compound & space group & theory & remark & result \\
\hline
monoclinic NaS3 & P2_1/c & ML-r²SCAN+rVV10 & - & direction-averaged phonon thermal conductivity of the isotopically pure crystal at room temperature from the Boltzmann transport equation with r2SCAN 0.7 W m⁻¹ K⁻¹ \\
AgZn18W17N36 & P-6m2 & ML-r²SCAN & - & elastic shear modulus 116 GPa \\
trigonal InKMo2Se8 & P-3m1 & ML-r²SCAN & - & conduction-band effective mass 1.2 mₑ \\
tetragonal La2PbTe4 & I-42d & ML-HSE & without LO-TO splitting & highest optical phonon frequency at Γ 133 cm-1 \\
tetragonal Nb5Si3 (110) on top of rock-salt PbPo (100) & - & ML-r²SCAN+rVV10 with HSE06 band edges & this method failed a lab check & electron injection barrier -0.2 eV \\
cubic Np2O6W & Im-3m & ML-r²SCAN & without LO-TO splitting & highest optical phonon frequency at Γ 718 cm-1 \\
amorphous Ge10As12S78 (at.%) & - & an ML model of a learned potential & - & mass density ρ_m 2.4 g/cm³ \\
cubic Ba2GaNbO6 & Fm-3m & ML-r²SCAN & - & electronic part of the relative permittivity (ε_el) 4.7 \\